Surrogate-model predictions for real and hypothetical materials:

crystal; space group; system; functional; remark; result
α-tungsten; -; Nb as a dilute alloying solute; ML-DFT-r2SCAN; -; heat of solution from its element -0.31 eV
interface between iron(110) and orthorhombic perovskite-structured yttrium orthoaluminate (001); -; -; ML-r2SCAN+rVV10; this method failed a lab check; work of separation 1.88 J/m²
Rb4La3PuO8; R-3m; -; ML-DFT-r2SCAN; -; electron effective mass 2.35 m_e
solid solution of thallium in palladium at a temperature of 900 K; -; -; ML-DFT-r2SCAN; -; free energy of segregation to grain boundaries -0.25 eV
Mg2Zn2Ni2Ge4IrPd; P4/mmm; -; ML-DFT-r2SCAN; -; shear modulus 37.9 GPa
AgGaSiS4; I-4; P substitutional on Si; ML-DFT-HSE06; further charges may be stable; transition level above valence band (0/-1) 2.39 eV
Hf4NiSn4; C2/m; -; ML-DFT-PBEsol; -; shear modulus 52 GPa
HfMn2Si2; Pbcm; (102)-oriented surface; ML-DFT-r2SCAN; -; surface energy 1.99 J/m2
amorphous La0.6Sc0.4O1.5 on GaN; -; -; ML-r2SCAN with hybrid band edges; "a learned potential made the glass; this method failed a lab check"; electron barrier 1.73 eV
amorphous Sn65Ga18In9Ca8 oxide; -; -; ML-DFT-r2SCAN; a learned potential made the glass; static dielectric constant 14.1
Ba3Ni2Sn3; Cmcm; -; ML-DFT-r2SCAN; -; formation energy -0.46 eV/atom
Ta2TeSe2O12; P63/m; -; ML-DFT-HSE06; -; estimated band gap 4.33 eV
CsNaTe; P4/nmm; O substitutional on Te; ML-DFT-HSE06; further charges may be stable; transition level above valence band (+1/0) 0.56 eV
lead titanate (210) [P4mm]/copper gallium diselenide (110) [I-42d] heterojunction; -; -; ML-r2SCAN+rVV10 with HSE06 band edges; -; valence offset (film less substrate) -1.51 eV
Sc2SnNO2; R3m; (31-42) surface; ML-DFT-r2SCAN; -; work function 3.51 eV
potassium telluride (111) [Fm-3m]/KHgF3(100) [Pm-3m] heterojunction; -; -; ML-r2SCAN+rVV10 with HSE06 band edges; -; valence offset (film less substrate) 1.21 eV
zirconia(110) [Fm-3m]/tin dioxide (101) [P42/mnm] heterojunction; -; -; ML-r2SCAN+rVV10 with HSE06 band edges; -; valence offset (film less substrate) 0.15 eV
amorphous Si0.55Sr0.34Y0.11O1.167N0.292; -; -; ML-DFT-r2SCAN; a learned potential made the glass; estimated gap with tail states 3.49 eV
Ba3Ti2O7; Fmm2; F substitutional on O; ML-DFT-HSE06; further charges may be stable; transition level above valence band (0/-1) 4.06 eV
CuHgInTe3; C2221; Ag on Te's site; an ML model of the study of a defect (r2SCAN+rVV10, against HSE06's band edges); further charges may be stable; defect's formation energy in mid-gap, under the growth that favours it 1.48 eV
CsKIn3Bi6C20; P4/mbm; -; ML-r2SCAN+rVV10; -; estimated band gap 0.00 eV
VPt3 on Ga2AsSb(001); -; -; ML-DFT-r2SCAN; -; interface energy 0.26 J/m²
RbGaO2; R-3m; -; ML-r2SCAN+rVV10; -; estimated band gap 3.43 eV
β-Al0.25In0.25Ga1.5O3/β-(Al0.75Ga0.25)2O3 heterostructure (substrate: β-Ga2O3(010)); -; -; an ML model of a dielectric-dependent hybrid + SOC; this method failed a lab check; electron barrier from the first layer into the second 1.47 eV